ML-r2SCAN+rVV10 predicts that C14H8NaP3O3 (space group P-1) has an effective mass of holes of 8.2 m_e. an ML model of a dielectric-dependent hybrid with spin–orbit coupling predicts that the strontium hafnate/lanthanum scandate heterojunction on a (001) PbSn0.5Ti0.5O3 substrate (remark: this method failed a lab check) has a conduction-band edge of LaScO3 above that of SrHfO3 of 0.30 eV. ML-r2SCAN with hybrid band edges gives the interface between a-Al0.6Sn0.4O1.3 and InGaP2 (remark: a learned potential made the glass; this method failed a lab check) a conduction-band offset ΔEc (Al0.6Sn0.4O1.3 relative to InGaP2) of 0.35 eV. ML-r2SCAN+U gives W5Bi10S12O18 (space group P2) an effective mass of holes of 2.15 m_e. ML-r2SCAN with HSE06 band edges gives Ni at the Cu position (Ni_Cu) in AlCu2BSe4 (space group I-4) (remark: further charges may be stable) a transition level ε(+/0) measured from the VBM of 0.48 eV. ML-r2SCAN meta-GGA gives the (041) surface of MgIrGa2 (space group Cmcm) a surface energy σ of 1.17 J/m^2. ML-r2SCAN meta-GGA predicts that Mg4CaBa5 (space group P4/mmm) has a modulus of rigidity (G) of 9.8 GPa. ML-HSE06 with spin–orbit coupling gives the indium arsenide/InAsP (P content 62.5%) heterojunction on a (001) GaSb substrate (remark: this method failed a lab check) a conduction-band edge of InAs0.375P0.625 above that of InAs of 0.29 eV.